ML estimates (not first-principles results).

We ran ML-r2SCAN on TiMoGe4 (C2/m, monoclinic) and found that its ρ × λ (best axis) is 12.1 ×10⁻¹⁶ Ω m². When BiMo6Se4S4 (P1) is calculated with ML-r2SCAN, the ρ × λ (best axis) is 44.2 ×10⁻¹⁶ Ω m².